Task: estimate the ML-r²SCAN result for SmO2Si2 (P4/nmm) (remark: 4f levels left out).
Answer: estimated bandgap 0.0 eV

Q: What does ML-HSE give for a vacancy on the O sublattice in ZrBaO$_3$ (Pnma, no. 62) (remark: further charges may be stable)?
A: The donor level (0/+1) above E$_v$ is 4.4 eV.

Q: What does ML-HSE06 + SOC give for In0.5Al0.125Ga0.375P/In0.5Al0.5P on GaAs(001) (remark: this method failed a lab check)?
A: The conduction-band offset (In$_{0.5}$Al$_{0.5}$P minus In$_{0.5}$Al$_{0.125}$Ga$_{0.375}$P) is -0.1 eV.

Task: estimate the ML-r²SCAN result for CaAu2F8 (P4/mcc) (remark: without LO-TO splitting).
Answer: maximum zone-center phonon frequency (no LO-TO splitting) 623 cm⁻¹

Task: estimate the ML-r2SCAN+U result for CrNaF$_4$ (P2$_1$/c, no. 14).
Answer: m$_h$ 19 mₑ

Task: estimate the ML-r2SCAN with HSE06 band edges result for AlN(0001) with an AuIn$_2$ overlayer (remark: this method failed a lab check).
Answer: n-type Schottky barrier height 2.2 eV

Task: estimate the ML-r²SCAN result for Ba$_3$Cu$_3$Si$_3$Sn$_{13}$Pd$_4$ (I$\bar{4}$, no. 82).
Answer: estimated bandgap 0.0 eV

Q: What does an ML model of the study of adsorption in HSE06 (starting from r2SCAN's structures) give for the (001) facet of NbMgS$_2$ (I4$_1$/amd, no. 141)?
A: The OH adsorption energy (HSE06) is -0.4 eV.

Task: estimate the ML-r2SCAN+rVV10 result for BeCs$_3$Cl$_5$ (I4/mcm, no. 140).
Answer: modulus of rigidity (G) 10 GPa

Task: estimate the ML-r2SCAN with HSE06 band edges result for Cr incorporated on the Al sublattice in AlGaN$_2$ (P3m1, no. 156) (remark: further charges may be stable).
Answer: acceptor ionization energy (−1/0) 3.6 eV

Q: What does ML-r2SCAN+U give for WCdBiO$_6$ (I$\bar{4}$m2, no. 119) (remark: without LO-TO splitting)?
A: The maximum zone-center phonon frequency (no LO-TO splitting) is 803 cm⁻¹.

Task: estimate the ML-r²SCAN result for the (102) facet of Zn$_2$CuBS$_4$ (I$\bar{4}$2m, no. 121) (from the bulk band edges).
Answer: ionisation energy 5.6 eV